Zr4Ta2Sb6Ru9 in R3m; ML-r²SCAN; high-frequency dielectric constant ε∞ 21.3
TlUO3F in P21/m; ML-r²SCAN and HSE06; high-frequency dielectric constant ε∞ 3.85